Surrogate-model predictions for materials that may not exist.

crystal; symmetry; system; method; remark; result
NiMnSb (111)/Si2N2O (100) stack; -; -; ML-r²SCAN+rVV10; this method failed a lab check; ideal work of separation (W_sep) 2.55 J m-2
hexagonal PaPdSi; P-62m; (11-21) facet; ML-r2SCAN meta-GGA; -; r²SCAN adsorption energy of F -2.49 eV